ML estimates for real and hypothetical materials:

According to ML-r²SCAN, the interface between Ag₃Os and Al₂O₃ (remark: a learned potential made the glass; this method failed a lab check) has a WF_eff of 4.16 eV.
According to ML-r2SCAN+rVV10 with HSE06 band edges, Ag(111) on an AgI(110) substrate, lattice match 3 (remark: this method failed a lab check) has a Φ_Bn of 1.08 eV.
According to ML-r²SCAN, the B_Ni + Ni_B antisite pair in ScNi₂B₂C (space group I4/mmm) (charge: 0) has an E_f (close antisite pair) of 2.48 eV.
At the ML-r²SCAN level, the (001) surface of Hf2Zr3O4 (space group C2/m) shows an E_vac − E_F of 3.43 eV.
At the ML-r²SCAN level, Y₁₁Mg₉Pd₄ (space group Cmmm) shows a resistivity ρ at 300 K of 79 μΩ cm.
At the ML-DD-RSH-CAM level, Al on Mg's site in Mg2Hg2TeSe3 (space group C2) (remark: further charges may be stable) shows a transition level ε(+/0) measured from the VBM of 1.93 eV.
At the ML-r2SCAN with HSE06 band edges level, a N_O center in Mo₂O₃(PO₄)₂ (space group P2₁/m) (remark: further charges may be stable) shows a transition level ε(0/−) measured from the VBM of 2.11 eV.
According to ML-r2SCAN+rVV10 with HSE06 band edges, interstitial Sn in Cd3Te2Se (space group Cc) (in the growth that favours it most) (remark: further charges may be stable) has a defect formation energy at mid-gap of 1.93 eV.
According to ML-GGA-PBEsol, Y2Bi2PPtSe2 (space group Pmc21) has a resistivity ρ at 300 K of 44.8 μΩ cm.
At the ML-r2SCAN+rVV10 level, Bi₁₄Te₁₃Se₈ (space group R-3) shows a B_0 of 29.7 GPa.
According to ML-r2SCAN+rVV10 with HSE06 band edges, triclinic HfZrO₄(101) [baddeleyite (-101)] on BaMg₂P₂(10-11) has a ΔE_v (HfZrO₄ relative to BaMg₂P₂) of -2.99 eV.
According to ML-r²SCAN, Sc₅Be (space group Cmmm) has a B_0 of 58 GPa.
According to ML-r2SCAN+rVV10 with HSE06 band edges, Ni(001) on MgGa2O4(001) (spinel structure) has a Φ_Bn of 1.57 eV.
According to ML-r2SCAN+rVV10, LiSb₄Te₇ (space group P-3m1) has a shear modulus of 17.3 GPa.
According to ML-r2SCAN with HSE06 band edges, 6H-SiC(000-1) with a TiSi overlayer (remark: this method failed a lab check) has a Φ_Bn of 0.94 eV.
At the ML model of a dielectric-dependent hybrid + SOC level, PbSnO₃/Sr₀.₅Ba₀.₅TiO₃ grown on NdGaO₃(001) (remark: this method failed a lab check) shows a ΔE_v (PbSnO₃ relative to Ba₀.₅Sr₀.₅TiO₃) of 0.32 eV.
At the ML-r²SCAN level, a (001)-oriented Li₈Ta₂O₉ surface (space group Pm) shows an E_vac − E_VBM of 5.28 eV.
According to ML-r2SCAN with HSE06's shift, glassy Si₁₈.₃Zr₁₂.₆Al₉.₈O₂₄.₉N₃₄.₄ (remark: a learned potential made the glass; this method failed a lab check) has a predicted band gap energy by the Tauc method of 3.61 eV.
At the ML-r²SCAN level, LaMg₂GaN (space group Cmcm) shows a shear modulus of 46.0 GPa.
According to ML-HSE, Ba₂GaSe₄ (space group P2₁/m) has a predicted energy band gap of 0.00 eV.
At the ML-r²SCAN level, the interface between crystalline Ag₃Ta and Al₂O₃, interfacial oxygen 2 nm⁻² (remark: a learned potential made the glass; this method failed a lab check) shows a WF_eff of 4.42 eV.
At the ML-RPBE level, a (110)-oriented HfZrCo₄Si₂ surface (space group P4/mmm) shows a RPBE adsorption energy of CH₃ of 0.27 eV.
According to ML-HSE, Ag vacancy in Ag2GaBSe4 (space group I-4) (remark: further charges may be stable) has a transition level ε(0/−) measured from the VBM of 0.04 eV.
According to ML-r²SCAN, a dilute Cr solute in Co (space group Fm-3m) has an enthalpy of dissolution of the solute from its elemental form of 0.36 eV.